Rough figures, taken from calculations and perturbed at random

C [Fd-3m], Be atom occupying a C site beside substitutional Be on the C sublattice; approximate HSE06; transition level above valence band (-1/-2) 2.06 eV
monoclinic HfO2, Ti_Hf substitution beside silicon replacing a hafnium atom; approximate HSE06 (remark: some electrons of Si_Hf–Ti_Hf(-3) may be the host's own); -2/-3 level, VBM-referenced 5.81 eV